Rough figures, taken from calculations and perturbed at random.

Next is HfO2(110) [Fm-3m] on a La2SiO5(100) [P2_1/c] substrate, where approximate r2SCAN+rVV10 with HSE06 band edges puts the valence offset (film less substrate) at about 0.15 eV.
Entry for ZnGa2O4(110) [Fd-3m] on a GaSb(110) [F-43m] substrate: approximate r2SCAN+rVV10 with HSE06 band edges valence offset (film less substrate) = -3.70 eV.
The short answer is that the approximate HSE energy relative to the main interface site (in place of Si, in the interior of Si0.5Ge0.5) for zinc replacing germanium or silicon at the interface of Si0.5Ge0.5 grown on (001)-oriented germanium (1.55 x 10^14 cm^-2) (remark: the alloy is an ordered stand-in) is about 0.36 eV.
For a C–N defect pair (C_O–N_O) in corundum (Al2O3) (remark: the host may rearrange around C_O–N_O(+3)), approximate r²SCAN gives the transition level above valence band (+3/+2) as about 1.73 eV.
Turning to a Σ3 twist (110) grain boundary in Mo with N in hole 2, the approximate r²SCAN segregation energy per defect amounts to -1.30 eV.
For the segregation energy per defect for a Σ5(310) grain boundary in Mo with C at interstitial site 1, O at interstitial site 2 and N substituted at the tight site, the approximate r²SCAN value is -1.6 eV.
If approximate r²SCAN is used for a C–Mg defect pair (C_Al–Mg_Al) in alpha-Al2O3 (remark: C_Al–Mg_Al(-5) has rearranged away from the named sites; the host may rearrange around C_Al–Mg_Al(-5); some electrons of C_Al–Mg_Al(-5) may be the host's own; C_Al–Mg_Al(-5) may not be converged; C_Al–Mg_Al(-6) can rearrange into a lower defect; C_Al–Mg_Al(-6) has rearranged away from the named sites; the host may rearrange around C_Al–Mg_Al(-6); some electrons of C_Al–Mg_Al(-6) may be the host's own; C_Al–Mg_Al(-6) may not be converged), the resulting transition level above valence band (-5/-6) is 7.1 eV.
The short answer is that the approximate r2SCAN+rVV10 unrelaxed work of separation for monolayer SnSe2 on NbSe2 is about 0.61 J/m².
We consider Al on Ga's site next to F on N's site in wurtzite GaN (P63mc), for which the approximate HSE binding energy (positive if they attract) (between neutral defects) is about -0.1 eV.
